CsLaS2 (R-3m) by ML-r²SCAN+rVV10 shifted to the HSE06 gap → direct optical absorption onset E_onset at 10 μm⁻¹ 3.8 eV